Surrogate-model predictions

Formula & Space group & Case & Theory & Binding energy of the complex (> 0 is attractive) for ($\mathrm{Ba_{Hf}}$-$\mathrm{Mn_{i}}$) (q = -3) from $\mathrm{Ba_{Hf}}$ (q = -2) + $\mathrm{Mn_{i}}$ (q = -1) [eV] \\
\hline
monoclinic hafnium dioxide & P2$_{1}$/c, No. 14 & Ba–Mn complex ($\mathrm{Ba_{Hf}}$–$\mathrm{Mn_{i}}$) & ML-HSE06 & -0.07 \\